ML-r2SCAN predicts that B2H9C12N4O3 (space group P21/m, no. 11) (T = 300 K) has a lattice thermal conductivity κ_pure of isotopically pure material of 2.30 W/m·K.
ML-r2SCAN+rVV10 gives Pb(111) on LaAlO3(10−10) (rhombohedral perovskite structure) (remark: this method failed a lab check) a reversible work per unit area to separate the interface into two free surfaces of 0.47 J m-2.
ML-r2SCAN+rVV10 predicts that BiAs2 (space group P-1, no. 2) has a bulk modulus K of 30.2 GPa.
ML-r2SCAN gives amorphous Ge36Ag14S50 (remark: a learned potential made the glass) a static dielectric constant ε0 of 16.7.
ML-r2SCAN predicts that the (11-20) face of Zr2Sn3Ga (space group R-3m, no. 166) has a surface formation energy of 0.99 J m-2.
ML-r2SCAN+rVV10 gives YCuSnTe3 (space group Pnma) an electron effective mass m* of 0.50 m_e.
ML-r2SCAN predicts that Y4PdSe2S (space group P2/m) has a formation enthalpy of -1.80 eV/atom.
ML-r2SCAN+rVV10 with HSE06 band edges gives P substituting for S (P(S)) in Cu14Bi7Sb8RhS31 (space group Pm, no. 6) (under the most favorable growth conditions for the defect) (remark: further charges may be stable) a defect formation energy at mid-gap of 0.87 eV.
ML-r2SCAN+rVV10 with HSE06 band edges predicts that the tetragonal IrO2(101)/hexagonal BeO(0001)A interface (remark: this method failed a lab check) has an Ec − EF at the interface of 5.58 eV.
an ML model of the study of a defect (r2SCAN, against HSE06's band edges) predicts that a Cl interstitial (Cl(i)) in CdAl3Sb3Te (space group Pmm2, no. 25) (remark: further charges may be stable) has a ΔEf of the defect at midgap under optimal growth conditions for its formation of 2.12 eV.
ML-HSE06 on a learned potential's paths predicts that Sr migration by the interstitial mechanism in SrAl2O4 (space group P21) (charge: 2, path: the easiest) has a diffusion energy barrier of 1.24 eV.
ML-r2SCAN+rVV10 gives C16H12MnB2O4 (space group P-1, no. 2) a bulk modulus K of 15.7 GPa.